Li2IrGeSe4 in Pc
functional: ML-r2SCAN and HSE06
maximum thickness-mode electromechanical coupling coefficient k_t²: 0.58 %

NaGaSb$_{4}$ in No. 62
functional: ML-r2SCAN meta-GGA
highest phonon frequency ω$_{max}$: 214 cm^-1

Bi2ZnO4 in C2/m
functional: ML-r2SCAN+rVV10
Debye temperature from the mean lattice vibrational frequency: 506 K

Sr$_{2}$FePaO$_{6}$ in No. 225
functional: ML-r2SCAN+U
universal anisotropic index: 0.43

Cd$_{3}$HgTe$_{4}$ in No. 215
functional: ML-r2SCAN+rVV10
SOC-corrected cohesive energy: 2.14 eV per atom

Rb$_{3}$MoCl$_{6}$ in No. 163, for T = 300 K
functional: ML-r2SCAN+U+rVV10
cutoff frequency for 50% of the phonon heat transport: 23.8 cm^-1

Sr$_{2}$MnSn$_{2}$O$_{8}$ in No. 12
functional: ML-r2SCAN+U and HSE06
R (below E$_{g}$): 0.102

Be$_{2}$PN$_{3}$ in No. 36
functional: ML-r2SCAN meta-GGA
non-SOC r2SCAN band gap: 5.49 eV

BaScZnAgPt in No. 47
functional: ML-r2SCAN meta-GGA
unscreened plasma energy of the conduction electrons: 3.41 eV

Ir12Ca5In in Immm
functional: ML-r2SCAN meta-GGA
Im ε$_{inter}$ at ħω = 5 eV: 6.38

TiAl$_{5}$ in No. 182
functional: ML-r2SCAN meta-GGA
vibrational Helmholtz free energy at 600 K: -88 meV atom⁻¹

AgInGeS4 in P-1
functional: ML-HSE06 hybrid DFT
refractive index (RI): 2.33